Estimates, from a fitted model

Columns: ML-estimated Poisson's ratio; ML-estimated bulk modulus [gigapascals]
Hf2Co0.92Fe0.08 0.38, 123
Sr<sub>0.42</sub>Ni<sub>4</sub>Sb<sub>7.61</sub>Si<sub>4.39</sub> 0.27, 91
V<sub>3</sub>Ni<sub>2</sub>Zr<sub>2</sub>O<sub>3</sub> (vanadium nickel zirconium oxide) 0.30, 185
K<sub>2</sub>GeSe<sub>2</sub>O<sub>8</sub> 0.26, 35.4
cubic Na<sub>0.7</sub>Li<sub>0.3</sub> intermetallic [Im-3m, No. 229] 0.35, 7.7
EuPt<sub>3</sub>S<sub>4</sub> (europium platinum sulfide) 0.33, 112
In<sub>0.84</sub>Ga<sub>1.16</sub>O<sub>3</sub> (indium gallium oxide) 0.31, 197
CrCoPd intermetallic 0.30, 171
Lu<sub>0.93</sub>Dy<sub>0.07</sub> intermetallic 0.24, 47.8
Pt<sub>2</sub>MoB<sub>4</sub> (platinum molybdenum boride) 0.31, 283
HfBaP<sub>2</sub>S<sub>8</sub> 0.26, 26.3
KSb<sub>5</sub>HC 0.28, 21.5
tetragonal Tm<sub>2</sub>SrLu<sub>2</sub>O<sub>7</sub> (thulium strontium lutetium oxide) [I4/mmm, No. 139] 0.27, 144
ZnP (zinc phosphide) 0.24, 80
CaZn(RuO<sub>3</sub>)<sub>2</sub> 0.34, 179
hexagonal La<sub>2</sub>Ru<sub>3</sub>Ag<sub>9</sub>As<sub>7</sub> (lanthanum ruthenium silver arsenide) [P-6, No. 174] 0.33, 99